Surrogate-model predictions

crystal & functional & remark & work of separation [J/m²] \\
\hline
MoB (001) deposited on AlN (10$\bar{1}$0) & estimated r2SCAN+rVV10 & this method failed a lab check: work of separation & 2.24 \\
YB$_{2}$ (10$\bar{1}$1) deposited on NbSe$_{3}$ (001) & estimated r2SCAN+rVV10 & - & 1.76 \\
CaSO$_{4}$ (100) deposited on LuVO$_{4}$ (100) & estimated r2SCAN+rVV10 & - & 1.25 \\
P42/mnm CrO2(100) on I4/mcm V5Si3(110) & estimated r2SCAN+rVV10 & - & 3.67 \\
Pm-3n Nb3Ge(111) on Fm-3m ThN(111) & estimated r2SCAN+rVV10 & - & 3.02 \\
Fe$_{3}$Al$_{2}$Si$_{4}$ (010) deposited on TiAl (101) & estimated r2SCAN+rVV10 & - & 3.01 \\
ZrRu (110) deposited on Lu$_{2}$Si$_{2}$O$_{7}$ (110) & estimated r2SCAN+rVV10 & this method failed a lab check: work of separation & 1.39 \\
Cs$_{2}$GeF$_{6}$ (110) deposited on In$_{4}$Te$_{3}$ (010) & estimated r2SCAN+rVV10 & - & 0.19 \\
Ni$_{3}$Si (111) deposited on Cs$_{2}$HgO$_{2}$ (101) & estimated r2SCAN+rVV10 & this method failed a lab check: work of separation & 0.44 \\
Fm-3m Cu(100) on I4/m Ti5Te4(100) & estimated r2SCAN+rVV10 & - & 1.01 \\
As$_{2}$Te$_{3}$ (001) deposited on YCuS$_{2}$ (101) & estimated r2SCAN+rVV10 & - & 0.59 \\
Fm-3m NiSi2(110) on Im-3m Cr(110) & estimated r2SCAN+rVV10 & - & 3.74 \\
TiN(001) on Co-ended CoSi(111) (FeSi structure) & estimated r2SCAN+rVV10 & this method has passed no lab check, and failed one on pairs that react & 1.91 \\
Mg (0001) on top of N-terminated antiperovskite-type Ti$_{3}$AlN (111) & estimated r2SCAN+rVV10 & this method has passed no lab check, and failed one on pairs that react & 1.95 \\
Fm-3m NdTe(100) on Fm-3m Al(111) & estimated r2SCAN+rVV10 & - & 1.16 \\
Y$_{3}$Ge$_{4}$ (001) deposited on Nb$_{5}$N$_{6}$ (10$\bar{1}$0) & estimated r2SCAN+rVV10 & - & 2.64 \\
Fd-3m LaNi2(110) on P63mc GaN(10-10) & estimated r2SCAN+rVV10 & this method failed a lab check: work of separation & 2.33 \\
Sr$_{2}$TiO$_{4}$ (001) deposited on CaPtF$_{6}$ (01$\bar{1}$2) & estimated r2SCAN+rVV10 & - & 0.69 \\
R-3c Ni3C(01-12) on Immm V3B4(001) & estimated r2SCAN+rVV10 & - & 5.05 \\
Pnnm In4Se3(010) on Cmcm AgCuS(010) & estimated r2SCAN+rVV10 & - & 0.41 \\
Ti$_{5}$Se$_{4}$ (110) deposited on NiAs (10$\bar{1}$1) & estimated r2SCAN+rVV10 & - & 1.49 \\
tetragonal ZrO$_{2}$ (001) deposited on Sc$_{2}$O$_{2}$S (0001) & estimated r2SCAN+rVV10 & - & 1.21 \\
Fm-3m TaC(100) on Immm Rb2PtS2(011) & estimated r2SCAN+rVV10 & this method failed a lab check: work of separation & 0.51 \\
CuSe$_{2}$ (101) deposited on AuZn (100) & estimated r2SCAN+rVV10 & - & 1.68 \\